Machine-learning estimates (not first-principles results):

ML-r2SCAN run on Ba2Cu4As3P in #115 finished: bulk modulus B0 = 76 GPa
ML-HSE06 run on BaSrTe8Ir2Au4 in #14 finished: optical permittivity ε_opt = 12
ML-HSE06 run on Pb25O30SeS19 in #5 finished: estimated E_gap = 2.3 eV
ML-r2SCAN+rVV10 run on amorphous Zr39Ba31Pb30 oxide (remark: a learned potential made the glass) finished: mass density (ρ) = 6.2 g/cc
ML-HSE06 with spin–orbit coupling run on HgxMg1−xSe (x = 0.5625)/GaSb, (001) orientation, at the in-plane lattice constant of ZnTe (remark: this method failed a lab check) finished: band offset CBM(GaSb) − CBM(Hg0.5625Mg0.4375Se) = 0.8 eV
ML-r2SCAN run on CrPSe in #198 finished: mh* = 0.5 m₀
ML-r2SCAN with HSE06 band edges run on BaCO3 in #62, S_O (remark: further charges may be stable) finished: trap level Et − Ev (+/0) = 1.0 eV
ML-r2SCAN run on HfNb2MoS2 in #99 (remark: without LO-TO splitting) finished: highest optical phonon frequency at Γ = 325 cm-1